- Pd4YAu4 in I4/mmm: ML-r2SCAN unscreened plasma frequency 5.11 eV
- Sr8Zr3TiGe4O24 in Pm-3m: ML-r2SCAN average lattice thermal conductivity κL at 300 K without isotope scattering (Boltzmann transport equation, r2SCAN) 5.6 W m⁻¹ K⁻¹
- Zn3PdFe8O16 in C2: ML-r2SCAN+U average electron effective mass 3.5 m_0
- monoclinic ZnHoGdKI3Br4 in Cc: ML-r2SCAN shear modulus of elasticity 4.68 GPa
- cubic InPdNiY in F-43m: ML-r2SCAN predicted band gap 0.00 eV
- tetragonal Ag2KPS4 in I-42m, (102) surface, from the bulk band edges: ML-HSE06 VBM depth below vacuum 5.15 eV
- monoclinic CuCa2LiN2 in C2/m: ML-r2SCAN ion-clamped dielectric constant 6.84
- tetragonal Ca2SeS in P4/mmm: ML-r2SCAN shear modulus of elasticity 39.6 GPa